Estimates only: a machine-learned model predicted what each named method would give, and no value below is a calculation or measurement. Some random noise has been added.

The estimated r2SCAN prediction for the relaxed interfacial work of separation of Ir(111) on RuO2(110) (rutile structure) with F at 6.4 atoms per nm² trapped beneath the film (remark: not checked against measurements) is 1.1 J/m2.
The predicted interface segregation energy for an interface between Zr5Ge3 and Si(001) containing one Sn atom in place of a host Si atom (remark: an idealized interface), using estimated r2SCAN, is -0.60 eV.
Estimated r2SCAN | the Ta_i defect at an interface site in the TaSi2 (CrSi2 type)/Ge(110) stack (remark: an idealized interface) | segregation energy | -3.4 eV
With the estimated HSE06 functional, the neutral binding energy (referenced to the two isolated neutral defects, positive if pairing is favoured) for Ge containing interstitial Nb and Hf at a site normally held by Ge as nearest neighbours works out to about 1.2 eV.
For Zn substituting for Si with one Y atom in place of a host Ge atom as its nearest neighbour in SiGe, ordered as zinc blende (the real alloy is random), the binding energy (energy released when two neutral defects form a neutral pair) at the estimated HSE06 level of theory is 1.7 eV.
The estimated r2SCAN+rVV10 prediction for the work of separation (relaxed separated slabs minus the joined interface, per unit area, with the impurity on its preferred side) of the Au(111)/RhSi(001) (FeSi structure) interface after the addition of Cl at a coverage of 0.60 ML (remark: this method has passed no lab check, and failed one on pairs that react) is 0.7 J/m2.
At the estimated r2SCAN+rVV10 level, the relaxed film-substrate work of separation for Na(110) on bixbyite-type Sc2O3(110) with Cl at a coverage of 1 ML between them (remark: this method failed a lab check: a work of adhesion's change between two substrates) is about 0.83 J/m².
For reference, the estimated r2SCAN+rVV10 relaxed work of adhesion for the interface between Ca(111) and Sc2O3(110) (bixbyite structure) containing an amount of B equivalent to 1.55 ML (remark: this method failed a lab check: a work of adhesion's change between two substrates) is about 1.15 J/m2.
For the Ni(111)/baddeleyite-type ZrO2(001) interface with O at a dose of 9.9e14 cm^-2 (remark: not checked against measurements), estimated r2SCAN gives the relaxed separation work as about 0.6 J/m2.
Here the solute segregation energy (energy with the dopant at its preferred interface site less that with it in the semiconductor) for a single Al atom replacing Ge at the Ge(111) face beneath a layer of Ca5Si3 (remark: an idealized interface) is given by estimated r2SCAN as about -0.8 eV.
For the relaxed adhesion energy (work per area to split the interface, minimized over which surface keeps the impurity) for Pt(001) in contact with delafossite-type PtCoO2(01-12) across an interface containing N at 0.89 monolayer coverage (remark: not checked against measurements), the estimated r2SCAN value is about 0.2 J/m².
As for NiGe on Ge(001) with a single Nb interstitial at the interface (remark: an idealized interface), the bulk-to-interface transfer energy (dopant energy at the best interface site minus that in the semiconductor) with estimated r2SCAN comes out at about -2.6 eV.
Within estimated r2SCAN+rVV10, the work of separation after relaxation for a film of Ni(001) on ZrO2(101) (tetragonal zirconia structure) with S at 9.9 atoms per nm² at the interface (remark: this method failed a lab check: a work of adhesion's change between two substrates) comes to 0.4 J/m2.
